Surrogate-model predictions for possibly hypothetical materials (not calculations)

With ML-HSE06, we obtain for CaIn3Bi2 [C2/c] a predicted bandgap of 0.00 eV.